Estimates, from a fitted model

For each compound: ML-estimated E_g [eV]; ML-estimated modulus of compression [GPa]
Y1.96Lu0.04O2S: 4.71 120
KSm3P2S10: 2.87 42
KZrCuTe2.91Se0.09: 0.38 30
CdSi2I10: 2.82 11
Ga1.88Al0.12AgS3.5: 2.91 55
K0.94Rb0.06SmSn2S6: 1.78 34
K2Al2As8I2O15: 3.54 27
BaV1.95P0.05As2O10: 2.13 65
Sn2BiSe2I3: 1.28 23
Ba2Te3: 1.24 29
Cs2MgGe3O8: 5.28 54
Mg0.12Zn0.88O: 3.51 140
Zr2As2O7: 4.06 100
Na0.05Rb0.95SmSe2: 2.86 37
Li2Zr3N3Cl5: 3.11 43
Tl4ZnSe3: 0.99 24
Mg2In3Cu2Ag3S10: 1.90 60
EuYCuS3: 1.93 58
Tm2Mg0.15Zn0.85S4: 2.92 75
Ge0.8Mg2Se4Sn0.2: 1.97 45
KAl0.09W1.91O6: 3.15 100
C2F5As3N4SeCl4: 3.62 10
Zn0.95Cd0.05As: 0.91 67
Gd0.97Zr0.03AgSe2: 1.57 55
I4/mcm K0.25Tl0.75InTe2: 0.95 20
Ga2Se2.4S0.6: 2.39 45
Br0.54Cl2.46CsPb: 2.84 19
Ag2HgS6Te2: 1.79 26
bismuth selenochloride (P3m1): 1.35 30
BiS0.24Te0.76I: 0.56 22
Nd3MoS2NO14: 3.55 75
MoS0.75Te1.25: 1.21 47